Crystal	Space group	Theory	Shear modulus G [GPa]
Rh3Ga10AlMg6Y	#187	ML-PBEsol	44
W8Pr4Si8C3	#123	ML-r2SCAN	106